Wherever a method is named below, the value is a machine-learned estimate of what it would give, not a calculation or measurement. Some random noise has been added.

ML-predicted HSE06 puts the binding energy (cost of moving the two defects far apart, all species neutral) for SiC (F-43m) with Be substituting for Si sitting right next to the O_i defect at 1.67 eV.
The entry for Sb occupying one Mo site and Cu at a site normally held by Mo side by side in monolayer MoSe2 records the ML-predicted HSE06 association energy (energy released on pairing, with all species neutral) as about 1.3 eV.
With ML-predicted r2SCAN, the segregation energy (dopant energy at the best interface site minus that inside the semiconductor) for an interstitial H atom at the Bi (arsenic type)/Si(111) interface (remark: an idealized interface) is -1.7 eV.
The ML-predicted HSE06 data give the neutral binding energy (referenced to the two isolated neutral defects, positive if pairing is favoured) for the 1NN complex of Sr at a site normally held by B with one Cl atom in an interstitial position in BN (P63/mmc) as 2.09 eV.
For the defect-pair binding energy of a single S interstitial directly beside an extra Cu atom between lattice sites in ZnS (F-43m) (remark: all defects neutral), ML-predicted HSE06 yields 2.1 eV.
Within ML-predicted HSE06, the neutral complex binding energy for GaP (F-43m) with Zn on the Ga sublattice sitting right next to one Ag atom in place of a host Ga atom comes to 0.4 eV.
For substitutional Ga sitting between the TiC film and the Ge(111) surface (remark: an idealized interface), ML-predicted r2SCAN gives the segregation energy (dopant energy at the best interface site minus that inside the semiconductor) as 0.00 eV.
In the ML-predicted HSE06 description of the Ru_i defect adjacent to the Al-on-Ge substitution in Ge (Fd-3m), the binding energy (energy released when two neutral defects form a neutral pair) is 1.09 eV.
